Rough figures, taken from calculations and perturbed at random

Crystal; Space group; Case; Method; Remark; Result
α-quartz SiO2; -; S substituting for O in the first coordination shell of the Sn_Si substitutional defect; approximate HSE06; -; binding energy (positive if they attract) (S_O(+1) + Sn_Si(0) → S_O–Sn_Si(+1)) 1.02 eV
alpha-Al2O3; -; Si on Al's site next to a vacancy of Al; approximate HSE06; "Si_Al–v_Al(-4) may not be converged; Si_Al–v_Al can rearrange into a lower defect; some electrons of Si_Al(-3) may be the host's own; v_Al can rearrange into a lower defect"; binding energy for E_F pinned at the conduction band's bottom -0.93 eV
HfZrO4; Pc; nearest-neighbor pair of yttrium at a hafnium site and tungsten in place of one hafnium atom, an ordered alloy; approximate HSE06; "some electrons of W_Hf–Y_Hf(-5) may be the host's own; W_Hf–Y_Hf(-5) may not be converged; some electrons of W_Hf(-6) may be the host's own; W_Hf(-6) may not be converged; the host may rearrange around W_Hf(-6)"; binding energy at E_F = the conduction band's bottom -0.63 eV
zinc-blende CdTe; -; I-on-Te substitution as a nearest neighbour of the Cd monovacancy; approximate HSE06; -; binding energy (positive if they attract) (I_Te(+1) + v_Cd(-2) → I_Te–v_Cd(-1)) 0.86 eV
HfO2; Pca21; complex of N at an O site and a H_i interstitial; approximate HSE06; -; association energy for N_O(+3) + H_i(+1) → N_O–H_i(+4) -0.33 eV
silicon; -; C on Si's site next to Ga on Si's site; approximate HSE06; -; complex binding energy with E_F at the valence band's top 0.08 eV
wurtzite GaN; -; substitutional B on the Ga sublattice next to a V_N vacancy; approximate HSE06; -; Fermi-level-dependent binding energy at the valence band's top 1.68 eV
α-SnO; P4/nmm; Ga at a Sn site next to Na substituting for Sn; approximate HSE06; -; equilibrium binding energy at the conduction band's bottom 0.03 eV
cubic GaAs; -; N atom occupying an As site beside C on the As site; approximate HSE06; -; charge-neutral pair binding energy -0.03 eV
cubic BAs; F-43m; V_B vacancy beside Be at a B site; approximate HSE06; -; binding energy (Fermi level at the valence band's top) 0.56 eV
cuprite Cu2O; -; nearest-neighbor pair of an extra, interstitial hydrogen atom and substitutional sodium on the copper sublattice; approximate HSE06; -; defect-pair binding energy for Na_Cu(0) + H_i(+1) → Na_Cu–H_i(+1) 0.5 eV
wurtzite ZnO; -; Ga on Zn's site next to a vacancy of O; approximate HSE06; -; complex binding energy with E_F at the conduction band's bottom -0.23 eV
bixbyite In2O3; Ia-3; one Ga atom in place of a host In atom directly beside C substituting for O; approximate HSE06; -; binding energy (positive if they attract) (C_O(+2) + Ga_In(0) → C_O–Ga_In(+2)) 1.52 eV
4H-SiC; -; Sc_Si-Si_C pair; approximate HSE06; -; energy lowering upon pairing, Sc_Si(0) + Si_C(0) → Sc_Si–Si_C(0) 0.91 eV
β-Ga2O3; -; S_O-V_Ga pair; approximate HSE06; "S_O–v_Ga can rearrange into a lower defect; v_Ga can rearrange into a lower defect"; complex binding energy for total charge 0 4.07 eV
zinc-blende ZnSe; -; V_Zn-H_i complex; approximate HSE06; -; binding energy for all-neutral constituents 2.82 eV
bulk 2H-MoS2; -; missing sulfur atom next to a hydrogen interstitial; approximate HSE06; -; binding energy (Fermi level at mid-gap) 1.83 eV
CuAu-I ordered InGaAs2; -; Si_In substitutional defect in the first coordination shell of Si substituting for In, an ordered alloy; approximate HSE06; -; E_B (neutral) -0.62 eV
zinc-blende GaP; F-43m; Mg_Ga-V_Ga pair; approximate HSE06; "Mg_Ga–v_Ga(-1) can rearrange into a lower defect; Mg_Ga–v_Ga can rearrange into a lower defect; v_Ga can rearrange into a lower defect"; defect-pair binding energy for Mg_Ga(-1) + v_Ga(0) → Mg_Ga–v_Ga(-1) 0.71 eV
C-type Y2O3; -; Ca on Y's site next to Ca on Y's site; approximate HSE06; -; fixed-charge binding energy for Ca_Y(0) + Ca_Y(0) → Ca_Y–Ca_Y(0) 0.98 eV
wurtzite AlN; -; substitutional B on the Al site next to one Be atom in place of a host Al atom; approximate HSE06; -; binding energy (positive if they attract) (B_Al(0) + Be_Al(0) → B_Al–Be_Al(0)) 0.26 eV
rock-salt MgO; -; Ti occupying one Mg site paired with one N atom in place of a host O atom at nearest-neighbour distance; approximate HSE06; -; binding energy (positive if they attract) (N_O(-1) + Ti_Mg(0) → N_O–Ti_Mg(-1)) 0.15 eV
SiGe, ordered as zinc blende (the real alloy is random); -; B on the Ge sublattice directly beside the Si vacancy; approximate HSE06; -; fixed-charge binding energy for B_Ge(-1) + v_Si(+1) → B_Ge–v_Si(0) 0.58 eV
quartz-type GeO2; -; Hf_Ge-V_Ge complex; approximate HSE06; v_Ge can rearrange into a lower defect; binding energy associated with Hf_Ge(0) + v_Ge(-1) → Hf_Ge–v_Ge(-1) 2.44 eV